Machine-learning estimates, not calculations

formula; method; remark; result
Pm-3m HoTl(110) on Fdd2 Au2O3(010); ML-predicted r2SCAN+rVV10; this method failed a lab check: work of separation; separation work 4.88 J m-2
NbGa3 (101)/Ge4As2Te7 (0001); ML-predicted r2SCAN+rVV10; this method failed a lab check: work of separation; separation work 1.18 J m-2
ZrAl3 (001)/CaS (100); ML-predicted r2SCAN+rVV10; this method failed a lab check: work of separation; separation work 1.29 J m-2
YPt2 (111)/NbRu (110); ML-predicted r2SCAN+rVV10; -; separation work 4.16 J m-2
Sr2Nb5O9 (001)/LiF (100); ML-predicted r2SCAN+rVV10; this method failed a lab check: work of separation; separation work 0.99 J m-2
Rh (111)/Sr2NI (0001); ML-predicted r2SCAN+rVV10; this method failed a lab check: work of separation; separation work 0.51 J m-2
Be(0001) on Ru-ended RuSi(111) (caesium chloride structure); ML-predicted r2SCAN+rVV10; this method has passed no lab check, and failed one on pairs that react; ideal work of separation (W_sep) 3.75 J m-2
Pd (110)/CaIn2P2 (0001); ML-predicted r2SCAN+rVV10; this method failed a lab check: work of separation; separation work 3.34 J m-2
Im-3m Nb(110) on Fm-3m Th(110); ML-predicted r2SCAN+rVV10; -; separation work 2.86 J m-2
BaSiN2 (010)/Th3Sb4 (110); ML-predicted r2SCAN+rVV10; -; separation work 0.52 J m-2
AlP (110)/Ag2MoO4 (110); ML-predicted r2SCAN+rVV10; -; separation work 1.57 J m-2
C2/c Cu6Sn5(110) on Fddd TiSi2(010); ML-predicted r2SCAN+rVV10; -; separation work 2.36 J m-2